Estimated by a model fitted to DFT

crystal & space group & system & theory & remark & result \\
\hline
β-Si3N4 & - & Mn on Si's site next to Sn on Si's site & surrogate HSE06 & shallow levels aren't counted & -1/-2 transition level relative to the CBM (downward) 2.42 eV \\
rutile TiO2 & - & substitutional Se on the O sublattice beside F replacing an O atom & ML-estimated HSE06 & shallow levels aren't counted & ε(+1/0) measured down from the conduction band edge 0.25 eV \\
3C-SiC & F-43m & complex of S substituting for C and a single Cl atom replacing C at nearest-neighbour separation & ML-estimated HSE06 & shallow levels aren't counted & distance of the +4/+3 level below the conduction band 1.51 eV \\
monoclinic HfO2 & P21/c & niobium atom occupying a hafnium site paired with a tantalum atom occupying a hafnium site & surrogate HSE06 & shallow levels aren't counted & charge transition level (+1/0) below the conduction band minimum 1.44 eV \\
alpha-quartz SiO2 & P3221 & Ba on Si's site next to Ga on Si's site & ML-predicted HSE06 & shallow levels aren't counted & CBM-referenced depth of ε(+1/0) 6.52 eV \\
alpha-SnO & - & N on the O sublattice directly beside Li occupying one Sn site & ML-HSE06 & shallow levels aren't counted & E_C − ε(-1/-2) 0.15 eV \\
rhombohedral LaAlO3 & R-3c & Fe on La's site next to Sr on La's site & surrogate HSE06 & shallow levels aren't counted & charge transition level (+1/0) below the conduction band minimum 4.93 eV \\
cuprite Cu2O & - & Ba_Cu-Ga_Cu complex & ML-estimated HSE06 & shallow levels aren't counted & +2/+1 level below the conduction band minimum 1.28 eV \\